Wherever a method is named below, the value is a machine-learned estimate of what it would give, not a calculation or measurement. Some random noise has been added.

In this work, the binding energy (drop in energy from two distant neutral defects to one neutral pair) for Zn at a site normally held by Zr immediately neighbouring substitutional H on the O site in HfZrO4 at the ML-predicted HSE06 level is 1.7 eV.
If ML-predicted HSE06 is used for a defect pair in monolayer MoSe2 with an added N atom on top of the layer next to the C_Se substitutional defect (remark: all defects neutral), the resulting defect-pair binding energy is about 2.8 eV.
For the pair binding energy (neutral charge states, negative if unbound) for a single Te atom replacing As and the O-on-As substitution on neighbouring sites in zinc-blende GaAs, the ML-predicted HSE06 value is 0.34 eV.
Estimated pair dissociation energy (energy needed to split the neutral pair into isolated neutral defects) for an extra Cl atom between lattice sites paired with Cu at a site normally held by Zn at nearest-neighbour distance in zinc-blende ZnSe (ML-predicted HSE06): 1.3 eV.
For reference, the ML-predicted HSE06 binding energy (cost of moving the two defects far apart, all species neutral) for a pair of adjacent defects in β-Ga2O3 comprising a single P atom replacing O and interstitial Cu is 1.5 eV.
For the 1NN complex of an extra F atom between lattice sites with one Ni atom in an interstitial position in monoclinic HfO2, ML-predicted HSE06 gives the association energy (energy released on pairing, with all species neutral) as 4.4 eV.
Using ML-predicted HSE06, we find that the binding energy (drop in energy from two distant neutral defects to one neutral pair) for substitutional Mo on the Zn site immediately neighbouring interstitial Na in ZnS (F-43m) is 0.91 eV.
The short answer is that the ML-predicted HSE06 binding energy (energy released when two neutral defects form a neutral pair) for the nearest-neighbour pair of the S_i defect and interstitial Ta in zinc-blende GaSb is 0.9 eV.
Checked the ML-predicted HSE06 binding energy (separated minus paired, all defects neutral) for the nearest-neighbour configuration of a single Mn adatom and a single Ni adatom in monolayer WS2 and got about 1.5 eV.
Note that the ML-predicted HSE06 pair dissociation energy (energy needed to split the neutral pair into isolated neutral defects) for Y occupying one Zn site directly beside Si occupying one Zn site in zinc-blende ZnSe is -0.19 eV.
Our ML-predicted HSE06 estimate of the pair dissociation energy (energy needed to split the neutral pair into isolated neutral defects) for one Sc atom in an interstitial position directly beside an interstitial N atom in wurtzite BeO is about 6.18 eV.
In ML-predicted HSE06, the pair binding energy associated with the nearest-neighbour pair of a single N interstitial and a single P atom replacing Ca in CaF2 (Fm-3m) (remark: all defects neutral) is 5.7 eV.
